# Predictions of a model fitted to DFT for known or invented materials

With ML-PBE0, we obtain for BaZn(O2)2 in P-1 a predicted band gap of 4.98 eV.

With ML-DD-RSH-CAM, we obtain for a missing arsenic atom in ZnSiAs in Pbca, orthorhombic (remark: further charges may be stable) a (1+/0) thermodynamic transition level above the valence band edge of 0.41 eV.

Calculations on Ge migration by the interstitial mechanism in Y2MgGeO6 in Pmc21 (charge: 2, path: the easiest) with ML-r²SCAN on a learned potential's paths yield an E$_{mig}$ of 0.84 eV.

Calculations on amorphous Si-Ge-Zn-Ti-O (cation ratio Si:Ge:Zn:Ti = 64:16:12:8) with ML-DFT (r2SCAN) (remark: a learned potential made the glass) yield a static relative permittivity of 5.24.